Values estimated by a neural network for possibly hypothetical materials

trigonal Ac3GeS2 [#164], (01-14) surface; ML-r2SCAN; r2SCAN-calculated adsorption energy E_ads for CO: -1.02 eV
tetragonal MgW2O6 [#136], (110) surface; ML-r2SCAN; r2SCAN-calculated adsorption energy E_ads for NH3: -1.15 eV
orthorhombic La2Mn2Au [#65], (010) surface; an ML model of the study of adsorption in HSE06 (starting from r²SCAN's structures); chlorine adsorption energy calculated with the HSE06 hybrid functional: -2.60 eV
tetragonal Zn2BeSe3 [#119], (116) surface; an ML model of the study of adsorption in HSE06 (starting from r²SCAN+rVV10's structures); HSE06 adsorption energy of CO: -0.44 eV
trigonal RhSe2 [#164], (01-11) surface; ML-RPBE; ΔE_N (RPBE): 1.92 eV
orthorhombic GdThTe6 [#38], (102) surface; an ML model of the study of adsorption in HSE06 (starting from r²SCAN's structures); hydrogen adsorption energy calculated with the HSE06 hybrid functional: 0.10 eV
La3Ti21Re16Ni7Mo [P4/mmm], (001) surface; an ML model of the study of adsorption in HSE06+D4 (starting from r²SCAN's structures); adsorption energy of hydrogen from HSE06 with the D4 dispersion correction: -0.70 eV
NiLiSi [Pnma], (101) surface; an ML model of the study of adsorption in HSE06+D4 (starting from r²SCAN's structures); HSE06-D4 adsorption energy of CO: -1.65 eV
RhSn [P63/mmc], (11-22) surface; an ML model of the study of adsorption in HSE06+D4 (starting from r²SCAN's structures); HSE06-D4 adsorption energy of OH: -0.02 eV
monoclinic Ce10Ni9Sn5Sb3 [#10], (001) surface; ML-RPBE; ΔE_H (RPBE): -0.36 eV
tetragonal Ca4LaS5 [#139], (101) surface; ML-RPBE; RPBE Ead(OH): -1.89 eV
orthorhombic ScTiZn [#71], (001) surface; ML-RPBE; RPBE Ead(CO): -2.80 eV
monoclinic SrAg5Pd5Se2 [#8], (010) surface; ML-r2SCAN; Ead of S using r²SCAN: -1.46 eV
tetragonal VSb4 [#87], (121) surface; ML-RPBE; ΔE_H (RPBE): 0.33 eV
rhombohedral KTi16Ag7O36 [#167], (0001) surface; ML-RPBE; RPBE Ead(OH): 1.69 eV
tetragonal Co2O [#140], (211) surface; ML-RPBE; ΔE_H (RPBE): -0.30 eV
monoclinic C7ReNi4 [#4], (100) surface; ML-RPBE; ΔE_H (RPBE): -0.34 eV
trigonal Mn3Y6Sn2Sb [#164], (11-20) surface; ML-RPBE; ΔE_H (RPBE): -0.87 eV
hexagonal HfZr3C2 [#187], (20-21) surface; ML-RPBE; ΔE_C (RPBE): 0.47 eV
orthorhombic Au2Sb [#62], (013) surface; ML-RPBE; ΔE_C (RPBE): 4.11 eV
monoclinic FePd8Ga2 [#12], (001) surface; ML-RPBE; ΔE_Cl (RPBE): -0.68 eV
Zr6MnN2 [C2/m], (131) surface; ML-RPBE; RPBE Ead(OH): -2.25 eV
monoclinic V4SrN [#12], (111) surface; ML-RPBE; ΔE_H (RPBE): -0.92 eV
Co2CuGe [I4/mmm], (112) surface; ML-BEEF-vdW, on RPBE's structures; ΔE_ads of H* (DFT, BEEF-vdW): -0.52 eV